ML-r2SCAN+U+rVV10 gives TaNbO₅ [No. 14] a static dielectric constant of 41.3.